orthorhombic Cu2GeTe3 (010)/tetragonal CuAl2 (110) was studied in ML-r2SCAN+rVV10 (remark: this method failed a lab check), where its W_sep equals 1.12 J/m^2.
Within ML-HSE, the (001) surface of YFe3O5 (Cmcm) (from the bulk band edges) is found to have an E_vac − E_VBM of 4.68 eV.
Within ML-r2SCAN+rVV10, the RuAl (110)/1L WSe2 junction is found to have an unrelaxed W_sep of 1.15 J/m^2.
Within ML-r²SCAN, Mg2Ca(301) surface (Pnma) is found to have a WF of 3.26 eV.
Within ML-r2SCAN+rVV10, C14H17N3O4S (P-1) is found to have a valence-band hole effective mass of 10.8 mₑ.
Within ML-HSE, AgSiFeO4 (P6_3) is found to have an estimated band-gap energy of 3.56 eV.
amorphous SiO2/HfO2 with a mixed-oxide dipole layer (75% Ba, 25% Ge) was studied in ML-r²SCAN (remark: a learned potential made the glass; this method failed a lab check; the HfO2 is largely crystalline), where its Vt shift equals -1.127 V.
Within ML-r2SCAN+rVV10 with HSE06 band edges, Sr(K) in KNa2SbSe3 (P2_13) (remark: further charges may be stable) is found to have an E(+1/0) - E_VBM of 2.18 eV.
La2Tb4Yb2Sb3Te6 (C2/m) was studied in ML-r2SCAN+rVV10 (remark: 4f levels left out), where its estimated band-gap energy equals 0.00 eV.
Within an ML model of a learned potential, a-Ga–Ti–O–N (29.5 at.% Ga, 10.9 at.% Ti, 46.5 at.% O and 13.1 at.% N) is found to have a mass density ρm of 4.46 g/cm^3.
Within ML-r2SCAN+rVV10, C-ended MoC (0001) covered by Ag (001) (remark: this method failed a lab check) is found to have a W_sep of 2.71 J/m^2.
Within ML-GGA-PBEsol, Sc6Mg3O (R-3m) is found to have a bulk modulus B of 60 GPa.